| compound | theory | result |
|---|---|---|
| Ru (0001)/ML MoS2 junction | ML-r2SCAN+rVV10 | unrelaxed work of separation W_sep 1.71 J/m2 |
| Ni with Ti in solid solution (800 K) | ML-r²SCAN | ΔG_seg (bulk → GB) -0.38 eV |